A fitted model's guesses for known or invented materials.

We ran ML-DFT-r2SCAN on LuCuS2 in P3m1 and found that its square of the largest thickness-shear coupling factor k is 1 %.

When TiCd3 in Pm-3m is calculated with ML-DFT-r2SCAN (remark: probably metallic, and in good metals electrons carry most of the heat), the κ_min is 0.58 W m⁻¹ K⁻¹.

When Sc4Pd2CuGa in R-3m is calculated with ML-DFT-r2SCAN, the real dielectric function ε1(633 nm) is -1.

When BaSrAsF in P4/nmm (T = 300 K) is calculated with ML-DFT-r2SCAN, the median velocity of the phonons responsible for heat conduction is 1.9 km/s.

When NaPoAu3Se in P-3m1 is calculated with ML-r²SCAN+rVV10 and r²SCAN, the highest infrared intensity among the vibrational modes is 201 km/mol.

We ran ML-DFT-r2SCAN on Pt5Zn in Cmmm and found that its intensity reflection coefficient at 650 nm is 72 %.

When Ba2As3Sm2 in Cmcm is calculated with ML-DFT-r2SCAN, the intensity reflection coefficient at 633 nm is 32 %.

We ran ML-DFT-PBEsol on Mg3Ti6Pd2Pt4 in P3m1 and found that its total DOS at the Fermi energy is 0.7 per eV per atom.

When cubic SrTl(110) on RhGaN2(100) [Pmc2_1] [wurtzite (11-20)], lattice match 2 is calculated with ML-r²SCAN+rVV10, the shortest nearest-neighbor distance across the interface is 2.4 Å.

When Na4Th2Ag5BiSe10 in P2_1 is calculated with ML-r²SCAN + spin-orbit coupling, the energy separation of the spin-split valence bands is 12.6 meV.

We ran ML-DFT-r2SCAN on ZnCoTiO4 in Imma and found that its vibrational free energy F_vib at T = 200 K is 55 meV atom⁻¹.

When I4/mmm Gd2BiO2(001) on C2/m Ga2O3(100), fit 2 is calculated with ML-r²SCAN+rVV10, the shortest nearest-neighbor distance across the interface is 2.5 Å.

When Mg2AlCr3Se8 in R-3m is calculated with ML-r²SCAN and HSE06, the total integrated IR intensity is 3761 km/mol.

When Mg2NbIr2 in Cmmm is calculated with ML-DFT-r2SCAN, the formation energy with SOC is -0.4 eV/atom.

When ZnGa2I8 in Cm is calculated with ML-r²SCAN shifted to the HSE06 gap + spin-orbit coupling, the η_max of an ideal 0.5 μm thick solar cell (direct transitions only) is 7 %.

When Zn4SbPI2 in I-42m is calculated with ML-r²SCAN+rVV10 and r²SCAN, the largest shear piezoelectric strain coefficient is 7 pC/N.

When Ba3Ti2O7 in I4/mmm is calculated with ML-DFT-r2SCAN, the longitudinal acoustic velocity is 6.1 km/s.

We ran ML-r²SCAN+rVV10 on Y2Sc3Ge5Te5 in Imm2 and found that its total DOS at the Fermi energy is 0.24 per eV per atom.

When Ca2Rh5Si3 in Cmc2_1 is calculated with ML-DFT-r2SCAN, the density of states at the Fermi energy is 0.44 per eV per atom.

When Y3Mn24Al18Au8 in R3m is calculated with ML-r²SCAN+rVV10, the magnetization M is 0.00 Bohr magnetons per atom.

We ran ML-r²SCAN with HSE06 band edges on Lu on Zn's site in ZnSiAsP in I212121 (remark: further charges may be stable) and found that its (0/+) level's depth below the conduction band minimum is 0.1 eV.

We ran ML-DFT-r2SCAN on CuPd5Au5O in P4/mmm and found that its solar-weighted absorptance of an optically thick sample is 38 %.

We ran ML-DFT-r2SCAN on Sr5Al6 in Pm and found that its density is 2.8 g/cm³.

When Pd6IrSn in Pm-3 is calculated with ML-DFT-r2SCAN, the degree of spin polarization of the current is 18 %.

We ran ML-r²SCAN+U on Li4Mn3Sn2O9 in P6_3cm and found that its density is 4.7 g/cm³.

When Cu2Sb3 in R-3c is calculated with ML-DFT-r2SCAN, the energy by which FM order is favored over the best competing order is 0 meV per magnetic atom.

When Y3Sc4CuAg6HgTe15 in Pm is calculated with ML-r²SCAN+rVV10 shifted to the HSE06 gap, the 589 nm absorption coefficient due to k-conserving transitions is 16 per μm.

When CoTeS2 in R-3m is calculated with ML-DFT-r2SCAN, the maximum local magnetic moment is 0.32 μB.

We ran ML-r²SCAN+rVV10 on TiN(001)/fluorite-type CeO2(110) (remark: this method failed a lab check) and found that its wetting angle θ is 86 degrees.

When LaIrZnAl2 in I-4m2 is calculated with ML-DFT-r2SCAN, the elastic stiffness constant C12 is 65 GPa.

When Cs4YInBi2Cl14 in P-1 is calculated with ML-r²SCAN+rVV10, the density is 3.7 g/cm³.

When TbY2O4Br in P4/mmm is calculated with ML-DFT-r2SCAN, the electron mass m* in the basal (ab) plane is 0.5 mₑ.